Surrogate-model predictions

formula; symmetry; case; functional; migration barrier [eV]
3C-carborundum; F-43m; diffusion of C-site Sr via C vacancies, q = -4; ML-estimated DFT-HSE06; 4.72
wurtzite gallium(III) nitride; P63mc; Mn interstitial migration, q = +1; ML-DFT-r2SCAN; 1.02
garnet Y3Al5O12; Ia-3d; Sn interstitial migration, q = +2; ML-predicted DFT-r2SCAN; 0.93
LaAlO3; R-3c; Ca migration by the interstitial mechanism, rhombohedral, charge +2; surrogate DFT-r2SCAN; 1.61
zinc-blende ZnSe; F-43m; C interstitial migration, q = -2; surrogate DFT-r2SCAN; 1.01
monoclinic hafnium dioxide; P21/c; vanadium interstitial migration, q = +5; surrogate DFT-HSE06; 2.2
WSe2; P63/mmc; Be migration by the interstitial mechanism, bulk 2H, charge 0; surrogate DFT-r2SCAN; 1.18
bixbyite scandium(III) oxide; Ia-3; Ta interstitial migration, q = +2; surrogate DFT-r2SCAN; 2.24
zinc-blende ZnTe; F-43m; diffusion of Zn-site Y via Zn vacancies, q = -1; ML-DFT-r2SCAN; 1.45
zinc-blende gallium(III) arsenide; F-43m; Co interstitial migration, q = +3; ML-predicted DFT-r2SCAN; 1.09
wurtzite zinc(II) oxide; P63mc; Al interstitial migration, q = +1; estimated DFT-HSE06; 1.1
ordered zinc-blende SiGe; F-43m; Mn interstitial migration, q = +2; estimated DFT-r2SCAN; 0.72